Formula & Symmetry & Case & Theory & Remark & Result \\
\hline
orthorhombic ZnIn$_2$TiO$_6$ & Pmmn & - & ML-PBE0 & - & ε(0) 20.7 \\
interface of PbTiO$_3$ with PbZr$_{0.25}$Ti$_{0.75}$O$_3$ on BiScO$_3$(001) & - & - & an ML model of a dielectric-dependent hybrid with spin–orbit coupling & this method failed a lab check & valence band discontinuity ΔE$_v$ (positive if higher in PbTiO$_3$) 0.11 eV \\
cubic palladium & Fm$\bar{3}$m & dilute P solute & ML-DFT (r2SCAN) & - & enthalpy of dissolution of the solute from its elemental form -0.94 eV \\
trigonal In$_{31}$CrO$_{32}$ & P31m & - & ML-DFT (r2SCAN) & - & high-frequency dielectric constant 5.58 \\
cubic NaCuGe$_2$AuICl$_6$ & Pa$\bar{3}$ & - & ML-r2SCAN+rVV10 & - & electron effective mass m* 1.00 mₑ \\
tetragonal AlO$_2$Ru & I4/mmm & - & ML-DFT (r2SCAN) & - & intraband plasma frequency 5.14 eV \\
tetragonal YNiB$_4$ & I4/mmm & - & ML-DFT (r2SCAN) & - & electron-phonon resistivity at 300 K 35.5 μΩ cm \\
rhombohedral Sc$_4$CaTe$_3$ & R$\bar{3}$m & (01$\bar{1}$8) surface & ML-r2SCAN+rVV10 & - & WF 3.14 eV \\